Surrogate-model predictions

* 4H-SiC, Ag replacing a Si atom paired with substitutional Cl on the C sublattice: ML-predicted HSE06 (remark: shallow levels aren't counted) transition level below conduction band (-1/-2) 0.2 eV
* β-Si3N4, tantalum atom occupying a silicon site next to substitutional tellurium on the nitrogen sublattice: ML-estimated HSE06 (remark: shallow levels aren't counted) ε(-1/-2) measured down from the conduction band edge 0.96 eV
* silicon, nearest-neighbor pair of antimony in place of one silicon atom and a Ni_Si substitution: surrogate HSE06 (remark: shallow levels aren't counted) +1/0 thermodynamic level below the CBM 0.68 eV
* 2H-MoS2 (space group P63/mmc), Ta substituting for Mo immediately neighbouring Zr substituting for Mo: ML-HSE06 (remark: shallow levels aren't counted) charge transition level (-2/-3) below the conduction band minimum 0.84 eV
* cubic GaAs, nearest-neighbor pair of a P_As substitution and a Cu atom occupying a Ga site: ML-estimated HSE06 (remark: shallow levels aren't counted) CBM-referenced depth of ε(-1/-2) 0.77 eV
* InGaZnO4 (space group P2/m), Si on Zn's site next to a vacancy of O, an ordered alloy: ML-predicted HSE06 (remark: shallow levels aren't counted) ε(+4/+2) measured down from the conduction band edge 0.74 eV
* α-SnO, B-on-Sn substitution directly beside a single Al atom replacing Sn: surrogate HSE06 (remark: shallow levels aren't counted) +2/+1 thermodynamic level below the CBM 0.49 eV
* zinc-blende BN, substitutional As on the N sublattice paired with a F atom occupying a N site: ML-predicted HSE06 (remark: shallow levels aren't counted) energy of the +1/0 transition below the conduction band bottom 2.2 eV
* monoclinic ZrO2 (space group P21/c), Ga replacing a Zr atom paired with a Cr atom at an interstitial site: surrogate HSE06 (remark: shallow levels aren't counted) +2/+1 level below the conduction band minimum 3 eV
* HfSiO4 (space group I41/amd), nearest-neighbor pair of the Hf vacancy and Na at a Hf site: ML-estimated HSE06 (remark: shallow levels aren't counted) charge transition level (0/-1) below the conduction band minimum 6.17 eV
* cuprite (Cu2O), 1NN complex of a single C atom replacing Cu with one Nb atom in place of a host Cu atom: ML-HSE06 (remark: shallow levels aren't counted) transition level below conduction band (+3/+2) 1.79 eV
* ferroelectric orthorhombic HfO2, F_O-S_O pair: surrogate HSE06 (remark: shallow levels aren't counted) energy of the +7/+5 transition below the conduction band bottom 5.34 eV
* wurtzite ZnO (space group P63mc), lithium atom occupying a zinc site paired with an extra, interstitial nitrogen atom: estimated HSE06 (remark: shallow levels aren't counted) CBM-referenced depth of ε(+2/+1) 2.45 eV
* hexagonal La2O3, Nb_La-H_i pair: surrogate HSE06 (remark: shallow levels aren't counted) -2/-3 transition level relative to the CBM (downward) 0.19 eV
* cubic Sc2O3 (space group Ia-3), interstitial Mn next to interstitial Ni: ML-predicted HSE06 (remark: shallow levels aren't counted) CBM-referenced depth of ε(+3/+2) 3.2 eV
* cubic diamond (C), Cr at an interstitial site paired with vanadium at an interstitial site: ML-predicted DFT-HSE06 (remark: shallow levels aren't counted) (+4/+3) transition level below the conduction band 5.27 eV
* monoclinic Ga2O3, single Cu atom replacing Ga and interstitial Ga on neighbouring sites: ML-estimated HSE06 (remark: shallow levels aren't counted) transition level below conduction band (+3/+2) 3.94 eV
* germanium, one Ga atom in place of a host Ge atom and the Cr_i defect side by side: surrogate HSE06 (remark: shallow levels aren't counted) +1/0 thermodynamic level below the CBM 0.34 eV
* wurtzite GaN, 1NN complex of a single Ga interstitial with F substituting for N: surrogate HSE06 (remark: shallow levels aren't counted) energy of the 0/-1 transition below the conduction band bottom 0.1 eV
* rhombohedral LaAlO3 (space group R-3c), Li_La-Re_Al complex: estimated HSE06 (remark: shallow levels aren't counted) charge transition level (-2/-3) below the conduction band minimum 0.34 eV
* HfZrO4 (space group Pc), Zn atom occupying a Hf site beside W on the Hf site, an ordered alloy: ML-predicted HSE06 (remark: shallow levels aren't counted) ε(-1/-2) measured down from the conduction band edge 1.71 eV
* c-In2O3, nearest-neighbour configuration of an interstitial Cl atom and Na substituting for In: ML-HSE06 (remark: shallow levels aren't counted) energy of the +1/0 transition below the conduction band bottom 1.96 eV
* rutile GeO2 (space group P42/mnm), nearest-neighbor pair of a N_i interstitial and tellurium at an oxygen site: ML-predicted HSE06 (remark: shallow levels aren't counted) distance of the +3/+2 level below the conduction band 2.63 eV
* Si2N2O (space group Cmc21), Ge occupying one Si site paired with one Ga atom in place of a host Si atom at nearest-neighbour distance: surrogate HSE06 (remark: shallow levels aren't counted) charge transition level (-1/-3) below the conduction band minimum 0.78 eV
* zircon, ZrSiO4, Al replacing a Si atom paired with Y at a Si site: ML-predicted HSE06 (remark: shallow levels aren't counted) E_C − ε(0/-1) 5.43 eV
* theta-Al2O3 (space group C2/m), C_Al substitutional defect immediately neighbouring one Fe atom in an interstitial position: ML-predicted HSE06 (remark: shallow levels aren't counted) transition level below conduction band (+2/+1) 3.57 eV
* wurtzite AlN (space group P63mc), Mn interstitial as a nearest neighbour of one Si atom in place of a host Al atom: ML-HSE06 (remark: shallow levels aren't counted) +1/0 transition level relative to the CBM (downward) 0.79 eV
* zinc-blende GaP (space group F-43m), 1NN complex of As on the Ga sublattice with the Na-on-Ga substitution: estimated HSE06 (remark: shallow levels aren't counted) energy of the 0/-1 transition below the conduction band bottom 0.74 eV
* zinc-blende CdTe (space group F-43m), vacancy of Cd next to interstitial Te: ML-estimated HSE06 (remark: shallow levels aren't counted) E_C − ε(+2/+1) 1.38 eV
* bulk 2H-WS2, As_S-B_W pair: ML-predicted HSE06 (remark: shallow levels aren't counted) distance of the -2/-3 level below the conduction band 0.17 eV